Estimates, from a fitted model

Columns: ML-estimated H_V [gigapascals]; ML-estimated Debye temperature Θ_D [kelvins]
Ta1.5Ti1.5AlC2: 6.4 550
Be3TiK2: 2.2 301
LiO3Cl: 1.6 352
Se3Mo7: 4.9 282
Y3Re9Sn3Si2: 9 275
Tm0.4Tb0.6: 0.59 177
Mn6Li: 5.0 414
Ge2MoB4: 14 626
Bi10Fe3BrO19: 3.6 243
GdZnAgS3 (Pnma): 2.1 251
Mn4Nd2CaSi6: 9 466
FeRuO3: 11 509
Cd12Tm: 1.6 205
Sm3Bi4Au3: 3.0 193
Fe2As4O: 6.1 312
ZnErCuS3: 3.0 286